Estimates, from a fitted model

For each compound: ML-estimated refractive index n; ML-estimated formation enthalpy [eV/atom]; ML-estimated thermal conductivity [W/(m K)]
AgTa₀.₅₆Sb₀.₄₄O₃ | 2.2 -1.76 2.28
Li4CdWNCl9 | 1.8 -1.47 0.73
Ca₃ZnSi₂O₈ | 1.7 -3.18 2.20
Fe₀.₇Mg₀.₁₂Ca₀.₀₈Mn₀.₁O₂H₂ | 1.7 -1.40 2.67
yttrium lutetium oxide YLuO₃ | 2.0 -3.92 4.68
Na₂Ni₂S₃O₁₂ | 1.6 -1.70 3.60
K₂Fe₂H₄PbO₁₀ (P1̄) | 1.9 -1.26 1.37
SrYGe₄N₇ | 2.3 -0.70 4.39
B3Cl2 | 2.0 -0.62 15.0
cesium platinum fluoride Cs₄Pt₃F₁₄ | 1.6 -2.18 1.16
NaSiCrH2O5 | 1.7 -2.21 2.73
Cs₂Mg₂(SO₄)₃ (P2₁3) | 1.5 -2.19 1.49
Fe₂.₉₉₂S₁.₆O₂.₄ | 2.8 -1.18 5.4
rubidium nickel fluoride Rb₂NiF₄ | 1.5 -2.71 2.20
Nd₂Se₃O₁₂ | 1.7 -1.83 2.12
sodium copper chloride NaCuCl₃ | 1.7 -1.29 0.98